Estimates from a network trained on simulations for known or invented materials:

Ac6PtI10 [#2] was studied in ML-r2SCAN+rVV10, where its electron effective mass m* equals 1.18 m0. CeSr2SeO2S2 [#99] was studied in ML-r2SCAN meta-GGA, where its electron effective mass m* equals 20.9 m0. Within ML-r2SCAN+rVV10, SrB3O3(OH)5·H2O [P-1] is found to have an electron effective mass m* of 0.55 m0. C15H15FN4O2Se2 [#2] was studied in ML-r2SCAN+rVV10, where its electron effective mass m* equals 5.7 m0. Within ML-r2SCAN+rVV10, La6Al2Si3H4Se2S14 [#143] is found to have an electron effective mass m* of 1.30 m0. CsAg3SeS [#156] was studied in ML-r2SCAN+rVV10, where its electron effective mass m* equals 0.43 m0. Within ML-r2SCAN+rVV10, Ni(C10H8N2)(C2O4) [C2] is found to have an electron effective mass m* of 5.2 m0. Within ML-r2SCAN+rVV10, C32H24Br4N8O10Zn [P-1] is found to have an electron effective mass m* of 9.6 m0. ScTaO4 [P21/c] was studied in ML-HSE06 with spin-orbit coupling where it matters, where its electron effective mass m* equals 0.87 m0. GaSnBiW2O10 [#1] was studied in ML-r2SCAN meta-GGA, where its electron effective mass m* equals 2.34 m0. Y2MnBiCO4 [C222] was studied in ML-HSE06 with spin-orbit coupling where it matters, over all directions, where its electron effective mass m* equals 0.56 m0. Mg4Sb2Se9 [#14] was studied in ML-r2SCAN meta-GGA, where its electron effective mass m* equals 0.64 m0. Ba6Be3Sb4As2 [#72] was studied in ML-r2SCAN+rVV10, where its electron effective mass m* equals 0.56 m0. Within ML-r2SCAN meta-GGA, Li2B4O7 (lithium tetraborate) [#2] is found to have an electron effective mass m* of 0.68 m0. Within ML-r2SCAN+rVV10, Pb2MnBr6 [#147] is found to have an electron effective mass m* of 0.79 m0. Cs2KNa2TcO6 [#12] was studied in ML-r2SCAN meta-GGA, where its electron effective mass m* equals 1.99 m0. Ti3NbHgSb4O17 [#2] was studied in ML-r2SCAN+U, where its electron effective mass m* equals 2.73 m0. Ba6SbAs2I3 [C2/m] was studied in ML-r2SCAN+rVV10, where its electron effective mass m* equals 0.46 m0. SrGa(BO3)F2 [P-62c] was studied in ML-r2SCAN meta-GGA, where its electron effective mass m* equals 0.50 m0. Within ML-r2SCAN+U, CoGaCrO6 [#15] is found to have an electron effective mass m* of 2.71 m0. CaVSb2O7 [#14] was studied in ML-r2SCAN+U, where its electron effective mass m* equals 2.68 m0. Within ML-r2SCAN+U, Ca2LaMoO6 [#14] is found to have an electron effective mass m* of 1.68 m0. Within ML-r2SCAN meta-GGA, Ba2SbF8 [#44] is found to have an electron effective mass m* of 4.4 m0. AgGaP2S6 [Pbca] was studied in ML-r2SCAN+rVV10, where its electron effective mass m* equals 0.95 m0.